Calculated results with some random noise added

[approximate HSE06] monoclinic hafnium oxide, lanthanum-fluorine pair (La_Hf–F_i) (remark: the host may rearrange around La_Hf–F_i(0)): (0/2−) defect level above the top of the valence band = 2.26 eV
[approximate HSE06] HfZrO4 (HZO) (space group Pc), tungsten-yttrium pair (W_Hf–Y_Hf), long-range-ordered alloy: pair binding energy for W_Hf⁰ + Y_Hf⁻ ⇌ (W_Hf-Y_Hf)⁻ (positive = bound) = 0.05 eV
[approximate HSE06] α-quartz silica, carbon-zirconium pair (C_O–Zr_Si) (remark: C_O–Zr_Si(+4) has rearranged away from the named sites; C_O–Zr_Si(+4) may not be converged; C_O–Zr_Si(+3) has rearranged away from the named sites; C_O–Zr_Si(+3) may not be converged; the host may rearrange around C_O–Zr_Si(+4); a lower state of C_O–Zr_Si(+4) may be missing): (4+/3+) defect level above the top of the valence band = 0.53 eV
[approximate HSE06] 4H-SiC (space group P63mc), Sc on Si's site next to Si on C's site: pair binding energy for Sc_Si⁰ + Si_C⁰ ⇌ (Sc_Si-Si_C)⁰ (positive = bound) = 0.87 eV
[approximate r²SCAN] Sc2O3 (space group Ia-3), W migration by the interstitial mechanism, bixbyite, charge +2, unpaired electrons: 2: 3D migration energy barrier Em = 2.49 eV
[approximate HSE06] AlN (aluminum nitride), lithium-vacancy pair (Li_Al–V_N): pair binding energy for Li_Al⁰ + V_N²⁺ ⇌ (Li_Al-V_N)²⁺ (positive = bound) = 2.94 eV
[approximate HSE06] zinc-blende AlAs (space group F-43m), Si on Al's site next to interstitial H: pair binding energy for Si_Al⁺ + H_i⁺ ⇌ (Si_Al-H_i)²⁺ (positive = bound) = -0.5 eV
[approximate HSE06] corundum (alumina), carbon-zirconium pair (C_Al–Zr_Al) (remark: C_Al–Zr_Al(-2) has rearranged away from the named sites; the host may rearrange around C_Al–Zr_Al(-2); C_Al–Zr_Al(-3) has rearranged away from the named sites; the host may rearrange around C_Al–Zr_Al(-3)): (2−/3−) defect level above the top of the valence band = 5.66 eV
[approximate HSE06] wurtzite ZnO (space group P63mc), Cl on O's site next to Ga on Zn's site: pair binding energy for neutral pair from neutral constituents (positive = bound) = -0.83 eV
[approximate HSE06] zinc-blende GaAs (space group F-43m), Si on As's site next to a vacancy of As (remark: v_As can rearrange into a lower defect): pair binding energy for Si_As⁻ + V_As⁻ ⇌ (Si_As-V_As)²⁻ (positive = bound) = -0.17 eV
[approximate r²SCAN] Cu2O (space group Pn-3m), Si migration by the interstitial mechanism, cuprite, charge 0 (remark: The search reached its limit of time before it had tried every likely hop, so a lower path is likelier than usual; The lowest form's or the saddle's largest moves, in the smaller cell and then in HSE06, add up to over 0.8 Å, so HSE06's value is less sure): 3D migration energy barrier Em = 2.36 eV
[approximate HSE06] zinc-blende SiGe (space group F-43m), gallium-antimony pair (Ga_Si–Sb_Si), long-range-ordered alloy: pair binding energy for p-type limit, EF = Ev (positive = bound) = 0.55 eV
[approximate HSE06] Si2N2O (space group Cmc21), O on N's site next to a vacancy of Si (remark: O_N–v_Si can rearrange into a lower defect; v_Si can rearrange into a lower defect): pair binding energy for neutral pair from neutral constituents (positive = bound) = 5.01 eV
[approximate HSE06] MgO (space group Fm-3m), Ga on Mg's site next to a vacancy of O: (0/−) defect level above the top of the valence band = 6 eV
[approximate HSE06] molybdenite (molybdenum disulfide) (space group P63/mmc), fluorine-fluorine pair (F_S–F_S) (remark: F_S–F_S(+2) has its parts in two layers): (2+/+) defect level above the top of the valence band = -0.02 eV
[approximate HSE06] alpha-quartz germanium dioxide (space group P3121), yttrium-yttrium pair (Y_Ge–Y_Ge) (remark: Y_Ge can rearrange into a lower defect): pair binding energy for Y_Ge⁰ + Y_Ge⁰ ⇌ (Y_Ge-Y_Ge)⁰ (positive = bound) = 3.14 eV
[approximate HSE06] bixbyite indium oxide (space group Ia-3), aluminum-magnesium pair (Al_In–Mg_In) (remark: the host may rearrange around Al_In–Mg_In(+2); the host may rearrange around Mg_In(+1)): pair binding energy for Al_In⁺ + Mg_In⁺ ⇌ (Al_In-Mg_In)²⁺ (positive = bound) = -0.23 eV
[approximate r²SCAN] zircon-type ZrSiO4, tungsten hopping between interstitial positions, charge state +2, unpaired electrons: 2 (remark: If the spin changes on the way, to 0 unpaired electrons, the barrier in r2SCAN could be as low as 0.99 eV; If the spin changes on the way, to 0 unpaired electrons, the barrier in HSE06 could be as low as 1.05 eV): migration barrier height along [0 0 1] = 1.08 eV
[approximate HSE06] β-gallium oxide (space group C2/m), iron-sulfur pair (Fe_Ga–S_O): pair binding energy for Fe_Ga⁰ + S_O²⁺ ⇌ (Fe_Ga-S_O)²⁺ (positive = bound) = -0.22 eV
[approximate HSE06] h-boron nitride (space group P63/mmc), boron-boron pair (B_N–B_N): (0/−) defect level above the top of the valence band = 3.9 eV
[approximate HSE06] monoclinic ZrO2 (space group P21/c), Ca on Zr's site next to Ga on Zr's site (remark: the host may rearrange around Ca_Zr–Ga_Zr(0); the host may rearrange around Ca_Zr(0)): pair binding energy for neutral pair from neutral constituents (positive = bound) = 1.09 eV
[approximate HSE06] β-Si3N4 (space group P63/m), C on Si's site next to P on Si's site: pair binding energy for C_Si⁰ + P_Si⁻ ⇌ (C_Si-P_Si)⁻ (positive = bound) = 1.26 eV
[approximate HSE06] CdTe (cadmium telluride), silver-phosphorus pair (Ag_Cd–P_Te): (−/2−) defect level above the top of the valence band = 0.86 eV
[approximate HSE06] GaN (gallium nitride), fluorine-manganese pair (F_N–Mn_Ga): (2+/+) defect level above the top of the valence band = 1.07 eV
[approximate HSE06] InP (indium phosphide), sulfur-vacancy pair (S_P–V_In) (remark: S_P–v_In can rearrange into a lower defect; v_In can rearrange into a lower defect): pair binding energy for S_P⁺ + V_In⁻ ⇌ (S_P-V_In)⁰ (positive = bound) = 0.54 eV
[approximate HSE06] Si (silicon), aluminum-gold pair (Al_Si–Au_Si): (0/−) defect level above the top of the valence band = 0.82 eV
[approximate HSE06] cubic Y2O3 (space group Ia-3), Al on Y's site next to Ge on Y's site (remark: the host may rearrange around Al_Y–Ge_Y(+3)): pair binding energy for Al_Y²⁺ + Ge_Y⁺ ⇌ (Al_Y-Ge_Y)³⁺ (positive = bound) = 0.16 eV